Machine-learning estimates, not calculations

estimated r²SCAN+rVV10 gives R-3m Ti5Al2C3(0001) on Immm Ti3B4(001) a work of separation of 3.04 J m-2.
estimated r²SCAN+rVV10 gives a film of cobalt monoboride (001) (Pnma) on indium vanadate (011) (Cmcm) (remark: this method failed a lab check: work of separation) a work of separation of 1.94 J m-2.
estimated r²SCAN+rVV10 predicts that a film of copper gallium diselenide (110) (I-42d) on yttrium scandate (001) (Pnma) has a work of separation of 1.27 J m-2.
estimated r²SCAN+rVV10 predicts that a film of titanium(0001) (P6<sub>3</sub>/mmc) on scandium(III) selenide (001) (Fddd) (remark: this method failed a lab check: work of separation) has a work of separation of 1.97 J m-2.
estimated r²SCAN+rVV10 predicts that a film of holmium monotelluride (100) (Fm-3m) on niobium nitride (10-12) (P-6m2) has a work of separation of 2.74 J m-2.
estimated r²SCAN+rVV10 predicts that Im-3m Li(110) on P3121 B2O3(01-11) (remark: this method failed a lab check: work of separation) has a work of separation of 0.9 J m-2.
estimated r²SCAN+rVV10 predicts that a film of germanium(111) (Fd-3m) on calcium magnesium nitride (10-11) (P-3m1) has a work of separation of 1.07 J m-2.
estimated r²SCAN+rVV10 predicts that a film of potassium selenide (111) (Fm-3m) on RbLuSe<sub>2</sub>(10-14) (R-3m) has a work of separation of 0.33 J m-2.
estimated r²SCAN+rVV10 predicts that P6/mmm TaB2(0001) on Fm-3m TaC(100) has a work of separation of 4.08 J m-2.
estimated r²SCAN+rVV10 gives a film of Co<sub>2</sub>MnGa(100) (Fm-3m) on PdCoO<sub>2</sub>(01-15) (R-3m) a work of separation of 3.86 J m-2.
estimated r²SCAN+rVV10 gives a film of rubidium iodide (110) (Fm-3m) on zirconia(100) (P4<sub>2</sub>/nmc) a work of separation of 0.5 J m-2.
estimated r²SCAN+rVV10 predicts that Fm-3m Al(111) on I-42m Cu2ZnGeSe4(103) (remark: this method failed a lab check: work of separation) has a work of separation of 0.92 J m-2.
estimated r²SCAN+rVV10 predicts that Ama2 Sr2GeSe4(100) on P2/c ScTaO4(110) has a work of separation of 0.75 J m-2.
estimated r²SCAN+rVV10 predicts that Pm-3n V3Sb(100) on C2/m TaAs2(20-1) has a work of separation of 3.05 J m-2.
estimated r²SCAN+rVV10 predicts that P4/mmm TiAl(001) on Pm-3m TmIn3(100) has a work of separation of 3.37 J m-2.
estimated r²SCAN+rVV10 gives a film of YPt<sub>3</sub>(100) (Pm-3m) on Sr<sub>2</sub>PdO<sub>3</sub>(001) (Immm) (remark: this method failed a lab check: work of separation) a work of separation of 1.66 J m-2.
estimated r²SCAN+rVV10 predicts that a film of Sc<sub>3</sub>InN(100) (Pm-3m) on hafnium nitride (100) (Fm-3m) has a work of separation of 3.84 J m-2.
estimated r²SCAN+rVV10 predicts that Fd-3m YNi2(110) on Pbcn W2C(010) has a work of separation of 4.58 J m-2.
estimated r²SCAN+rVV10 gives a film of manganese aluminum (001) (P4/mmm) on gallium phosphide (100) (F-43m) (remark: this method failed a lab check: work of separation) a work of separation of 2.7 J m-2.
estimated r²SCAN+rVV10 predicts that a film of calcium orthogermanate (100) (Pnma) on AgCd<sub>2</sub>GaS<sub>4</sub>(110) (Pmn2<sub>1</sub>) has a work of separation of 0.65 J m-2.
estimated r²SCAN+rVV10 gives P63/mmc Mg(0001) on Fm-3m K2Se(111) (remark: this method failed a lab check: work of separation) a work of separation of 0.29 J m-2.
estimated r²SCAN+rVV10 predicts that a film of aluminum arsenide (110) (F-43m) on cadmium bromide (0001) (P6<sub>3</sub>mc) has a work of separation of 0.17 J m-2.
estimated r²SCAN+rVV10 gives Pnma Bi2S3(100) on F-43m ZnS(100) a work of separation of 0.42 J m-2.
estimated r²SCAN+rVV10 predicts that Fm-3m K2Te(111) on P2/c NiWO4(120) has a work of separation of 0.81 J m-2.